Learned estimates of DFT results (not first-principles results)

| Crystal | Symmetry | Theory | Static relative permittivity |
|---|---|---|---|
| Ni2Ge(BO3)2 | R-3 | ML-r2SCAN+U and HSE06 | 16 |
| tetragonal DyOCl | P4/nmm | ML-r²SCAN | 14 |
| triclinic SrClF5 | P-1 | ML-PBE0 | 6.4 |
| triclinic Ni2VMgF11 | P-1 | ML-r2SCAN+U, with HSE06's ε∞ | 7 |
| orthorhombic YSr4CsAs4 | Pbca | ML-r2SCAN and r2SCAN+rVV10 | 13 |
| monoclinic SiN3 | P2_1/m | ML-r2SCAN and r2SCAN+rVV10 | 5.1 |
| orthorhombic Be2SrSi2O7 | Pmn2_1 | ML-r²SCAN | 9 |
| trigonal Mo2ScRbO8 | P-3m1 | ML-r²SCAN | 8 |
| orthorhombic NpTh2BaN5 | Immm | ML-r²SCAN | 48 |
| monoclinic C7H5BrO2 | P2_1/c | ML-r2SCAN and r2SCAN+rVV10 | 4.2 |
| Ca3SnSe4 | Pm-3m | ML-r2SCAN and r2SCAN+rVV10 | 50 |
| monoclinic RhF3 | C2/m | ML-r2SCAN and r2SCAN+rVV10 | 5.1 |
| triclinic MoCrTa2Li2O12 | P-1 | ML-r²SCAN | 22 |
| orthorhombic Mn2Sr2O5 | Pbam | ML-r2SCAN+U and HSE06 | 15 |
| orthorhombic V2IrGaO8 | Pnnm | ML-r2SCAN+U and HSE06 | 11 |
| Na2V4Zn3As2O16 | P21 | ML-r²SCAN | 9 |